Machine-learning estimates, not calculations

Q: What does ML-predicted HSE06 give for a nearest-neighbor pair of a H atom at an interstitial site and substitutional Sc on the Sn sublattice in rutile SnO2?
A: The pair binding energy for a Fermi level at the valence band's top is 0.16 eV.

Task: estimate the ML-predicted HSE06 result for the nearest-neighbour configuration of substitutional Be on the La site and substitutional Sb on the La site in rhombohedral LaAlO3.
Answer: fixed-charge binding energy (q = +3) 0.47 eV

Q: What does ML-HSE06 give for a Te_O substitution beside F at an O site in alpha-Al2O3 in R-3c?
A: The complex binding energy, F_O(-1) + Te_O(0) → F_O–Te_O(-1) is 1.39 eV.

Q: What does ML-estimated HSE06 give for Ga in place of one Be atom paired with a Be vacancy in wurtzite BeO in P63mc?
A: The binding energy (positive if they attract) (Fermi level at the conduction band's bottom) is -1.98 eV.

Task: estimate the estimated HSE06 result for a nearest-neighbor pair of a Na atom at an interstitial site and a Be atom occupying a Ga site in β-Ga2O3 in C2/m.
Answer: binding energy, neutral complex from neutral partners 4.04 eV

Q: What does ML-estimated HSE06 give for the Se_N-V_Si complex in beta-Si3N4 in P63/m?
A: The binding energy (Fermi level at the valence band's top) is 3.57 eV.

Q: What does surrogate HSE06 give for a nearest-neighbor pair of a H atom at an interstitial site and Ca at a Si site in α-quartz SiO2?
A: The binding energy (attraction positive) for Ca_Si(+1) + H_i(+1) → Ca_Si–H_i(+2) is 1.09 eV.

Task: estimate the surrogate HSE06 result for a cobalt interstitial next to a K_i interstitial in fluorite CaF2.
Answer: pair binding energy at total charge 0 0.88 eV